Surrogate-model predictions

At the ML-r2SCAN+rVV10 level, the Pb(111) (Fm-3m)/CdAs2(100) (I4_122) interface (remark: this method failed a lab check: work of separation) shows a separation work of 0.79 J/m^2.
At the ML-r2SCAN+rVV10 level, Pmc21 ScAlN2(010) [wurtzite (10-10)] on Pnma LaYO3(100) shows a separation work of 1.84 J/m^2.